Estimates from a network trained on simulations for real and hypothetical materials

formula, space group, system, method, result
Co2Mn3O8, "C2/m, no. 12", -, ML-r2SCAN+U, phonon free energy Fph(1000 K) -164 meV atom⁻¹
AgCo4Ga, "F-43m, no. 216", -, ML-r²SCAN, saturation magnetization 1.051 T
LaY3Pd2F16, P-1, at 300 K, ML-r²SCAN, lattice contribution to the thermal diffusivity 0.66 mm²/s
Hf6Ga16Si7, "Fm-3m, no. 225", -, ML-r²SCAN, phonon free energy Fph(50 K) 31.6 meV atom⁻¹
TlSmS2, "R-3m, no. 166", -, ML-r2SCAN+rVV10 and r2SCAN, hole-polaron mass m_pol 0.43 mₑ
Ti2Mo3, "R-3m, no. 166", -, ML-r²SCAN, predicted band gap with SOC 0.00 eV
SnV2O7, Pa-3, -, ML-r²SCAN, wavenumber of the most intense infrared band 835 cm⁻¹
Ra2CePaO6, "Fm-3m, no. 225", -, ML-r²SCAN, splitting between the lowest CB and the next like-spin CB 0.01 eV
AgCd2AlTe4, "I-42m, no. 121", -, ML-r2SCAN+rVV10, phonon free energy Fph(100 K) 12.9 meV atom⁻¹
Sm2Al5Fe6Ir2, "P-4m2, no. 115", -, ML-r²SCAN, "abs. cross section per particle volume (small sphere in water, 400–700 nm) 17.2 μm²/μm³"
Sc15Co4Sb2P2, I4/mcm, -, ML-r²SCAN, imaginary part of the interband dielectric function at 2 eV 16.4
MgAlAsS, "R3m, no. 160", T = 300 K, ML-r²SCAN, median heat-carrier speed 3.10 km/s
Ni5AsSb, "Pm, no. 6", -, ML-r²SCAN, reflectivity at 650 nm 55.9 %
Mn9Cu8B4O32, "P6_3mc, no. 186", -, ML-r2SCAN+U and HSE06, stiffness coefficient c13 115 GPa
LiB6N, "Amm2, no. 38", T = 300 K, ML-r²SCAN, median heat-carrier speed 7.00 km/s
"interface of AlxGa1−xN (x = 0.5625) with InxAl1−xN (x = 0.0625), (0001) orientation, at the in-plane lattice constant of GaN", -, -, ML-HSE06 with spin–orbit coupling, predicted band gap Eg of the first layer 4.22 eV